Approximate values: calculated results with some random noise added.

For the binding energy (positive if they attract) (between neutral defects) for a substitutional phosphorus impurity at the sulfur site neighboring a substitutional fluorine impurity at the sulfur site in 2H-MoS2, the approximate HSE06 value is 1.31 eV.
Q: What is the approximate r²SCAN free energy of segregation to grain boundaries for Fe in Cu at 450 K? A: about -0.20 eV.
The approximate r²SCAN+rVV10 with HSE06 band edges data give the hole barrier from the lower sheet into the upper for Mo0.5W0.5Te2 on PtSSe (remark: this method failed a lab check: barrier for holes) as -1.27 eV.
Here the binding energy (positive if they attract) (between neutral defects) for a substitutional nitrogen impurity at the oxygen site neighboring a substitutional iron impurity at the gallium site in monoclinic Ga2O3 is given by approximate HSE06 as about -0.10 eV.
For a system consisting of a Σ5 twist (100) grain boundary in Cu with S in hole 1 and S for its tight atom, the approximate r²SCAN segregation energy per defect is -1.0 eV.
In the approximate r²SCAN (Ansatz, on VASP's structure) description of sample 15 of the Si/amorphous Ti0.50Si0.50 junction with Si replaced by In at site 4 of the film (neighbour shell of 6 Ti and 2 Si), the shift of the electron barrier is about -0.22 eV.
Applied to germanium-vacancy-assisted migration of germanium-site lanthanum in rutile GeO2 (P4_2/mnm, #136, q = -5), approximate HSE06 gives the top of the highest hop in which the guest moves as 1.0 eV.
Note that the approximate r²SCAN top of the highest hop in which the guest moves for oxygen-vacancy-assisted migration of oxygen-site nitrogen in hexagonal La2O3 (P-3m1, #164, q = +1) is 0.6 eV.
For AlOCl/MoSi2N4 bilayer, the electron barrier from the lower sheet into the upper expected from approximate r²SCAN+rVV10 with HSE06 band edges is about 1.7 eV.
Q: What is the approximate r²SCAN migration barrier (within the (0 0 1) plane) for lithium diffusing interstitially in 4H-SiC (P6_3mc, #186, q = +1)? A: about 1.8 eV.
As for Zn migration by the vacancy mechanism in CdTe (F-43m, zinc-blende, on Cd's site, paired with a vacancy of Cd, charge -2), the top of the highest hop in which the guest moves with approximate r²SCAN comes out at about 1.1 eV.
The value we adopt for the approximate HSE06 shift of the band offsets (Si0.75Ge0.25 less Si) of interstitial O at the Si0.75Ge0.25/Si(001) interface (impurity sheet density 1.69×10¹⁴ cm⁻²) (remark: the alloy is an ordered stand-in; a nearly equal site gives another shift) is 0.08 eV.
For interstitial hydrogen at the interface of silicon grown on (001)-oriented Si0.75Ge0.25 (impurity sheet density 1.66×10¹⁴ cm⁻²) (remark: the alloy is an ordered stand-in), the segregation energy (from the interior of Si0.75Ge0.25) expected from approximate r²SCAN is -0.05 eV.
Density functional theory with approximate HSE06 puts the migration barrier (within the (0 0 1) plane) for Hf migration by the interstitial mechanism in SiC (P63mc, 4H, charge 0) (remark: The lowest form's or the saddle's largest moves, in the smaller cell and then in HSE06, add up to over 0.8 Å, so HSE06's value is less sure) at about 1.80 eV.
This section concerns the interface of InxAl1−xAs (x = 0.1875) with AlAs1−xSbx (x = 0.1875) on In0.1875Al0.8125As(001), whose electron barrier from the first layer into the second in approximate HSE06 + spin-orbit coupling is about -0.25 eV.
Within approximate r²SCAN+rVV10 with HSE06 band edges, the hole barrier from the lower sheet into the upper for PtTeSe/MoTeS bilayer (remark: this method failed a lab check: barrier for holes) comes to -0.5 eV.
